# Surrogate-model predictions for known or invented materials (not first-principles results)

Formula, Space group, System, Functional, Remark, ε(+1/0) − Ev [eV]
Na6 O15 Pb5, C2, F_O center, ML-DFT-HSE06, further charges may be stable, 1.88
Mg3 Se1 Te2, Cc, Al_Mg center, ML-r2SCAN+rVV10 with HSE06 band edges, further charges may be stable, 2.88
Cs4 H10 Mg3, Cmce, Cuᵢ center, ML-r2SCAN with HSE06 band edges, further charges may be stable, 3.16
Ba1 F6 Ti1, R-3m, Ta_Ti center, ML-DFT-HSE06, further charges may be stable, 5.68
Ge1 In1 Se1, R-3m, Cl_Se center, ML-DD-RSH-CAM, further charges may be stable, 0.90
Ba1 P1, P-62m, O_P center, ML-DFT-HSE06, further charges may be stable, 0.40
Mg2 N3 Ta1, Cmc2₁, V_N center, ML-r2SCAN with HSE06 band edges, further charges may be stable, 3.12
SrCN2, R-3m, Si on N's site, ML-DD-RSH-CAM, further charges may be stable, 2.79